compound & space group & system & method & remark & result \\
\hline
FeO$_2$Y & Imm2, no. 44 & - & ML-r²SCAN & - & heat of formation -2.5 eV per atom \\
BaSn0.25Ti0.75O3/Ba0.5Ca0.5SnO3 on BiInO3(001) & - & - & an ML model of a dielectric-dependent hybrid with spin–orbit coupling & this method failed a lab check & conduction band step from the first layer to the second layer -0.3 eV \\
INb$_2$NdO$_6$ & Imma, no. 74 & - & ML-r²SCAN & - & heat of formation -2.9 eV per atom \\
B$_2$F$_2$O$_6$Sc$_2$Sn & I4$_1$/amd, no. 141 & Co atom occupying a Sc lattice site (CoSc) & ML-r²SCAN with HSE06 band edges & further charges may be stable & acceptor ionization energy (0/−) 1.3 eV \\
P63/mmc C(0001) on I-42d CuAlS2(101) & - & - & ML-r²SCAN+rVV10 with HSE06 band edges & this method failed a lab check & electron injection barrier 1.3 eV \\
ZrTe(11-20) [P-6m2]/Ag$_2$BaS$_2$(0001) [P-3m1] & - & - & ML-r²SCAN+rVV10 with HSE06 band edges & this method failed a lab check & electron injection barrier 0.1 eV \\
BiI$_2$O$_4$SbZn$_2$ & P4nc, no. 104 & - & ML-r²SCAN+rVV10 & - & predicted band-gap energy 1.8 eV \\
Fe$_3$In$_3$Sn$_2$ & P2, no. 3 & - & ML-r²SCAN & - & G-modulus 32 GPa \\
CNZr$_3$ & C2/m, no. 12 & - & ML-r²SCAN+rVV10 & - & G-modulus 111 GPa \\
Si$_{0.82}$Mg$_{0.18}$O$_{1.82}$ glass & - & - & ML-r²SCAN & a learned potential made the glass & predicted energy gap including band tails 4.6 eV \\
H$_2$Zn & I-42d, no. 122 & - & ML-r²SCAN+rVV10 & - & heat of formation 0.1 eV per atom \\
S$_3$Zr & Cmcm, no. 63 & H interstitial ($\mathrm{H_{i}}$), in the growth environment that most promotes this defect & ML-r²SCAN+rVV10 with HSE06 band edges & further charges may be stable & defect formation energy at mid-gap 1.4 eV \\